Neural-network predictions (not calculations)

We ran ML-HSE06 on NaBaScSn2O7 [P2_1/m, no. 11] and found that its electronic permittivity is 3.63.
When La12TiO20 [P-1, no. 2] is calculated with ML-HSE06, the electronic permittivity is 3.91.
When Ag2CdHfO4 [I-4, no. 82] is calculated with ML-HSE06, the electronic permittivity is 4.05.
We ran ML-r²SCAN on SrPt2S4 [P2_1/m, no. 11] and found that its electronic permittivity is 8.3.
We ran ML-r²SCAN on YCuO2 [R-3m] and found that its electronic permittivity is 4.64.
When TlIBr2 [R-3m] is calculated with ML-r²SCAN, the electronic permittivity by r2SCAN is 4.44.
We ran ML-r²SCAN on Ca5Ga6O14 [Cmc2_1, no. 36] and found that its electronic permittivity is 3.24.
When AgAuV2S4 [P-3m1, no. 164] is calculated with ML-r²SCAN, the electronic permittivity by r2SCAN is 15.2.
We ran ML-r²SCAN on Sc3YSe6 [R-3, no. 148] and found that its electronic permittivity by r2SCAN is 7.60.
We ran ML-r²SCAN on Sr3GeO5 [I4cm] and found that its electronic permittivity is 3.39.
We ran ML-r²SCAN on Hf3TaSnPO13 [C2/m, no. 12] and found that its electronic permittivity by r2SCAN is 4.29.
We ran ML-r2SCAN+U and HSE06 on Mg6Mn4V5O20 [I-42d] and found that its electronic permittivity is 4.14.
We ran ML-r²SCAN on Cs4TaVAg2S8 [R-3] and found that its electronic permittivity by r2SCAN is 4.71.
We ran ML-HSE06 on SmGaO3 [R-3c, no. 167] and found that its electronic permittivity is 4.17.
We ran ML-r²SCAN on Al9CdN5O7 [P1, no. 1] and found that its electronic permittivity by r2SCAN is 3.49.
We ran ML-HSE06 on KGe [P2_12_12_1, no. 19] and found that its electronic permittivity is 7.09.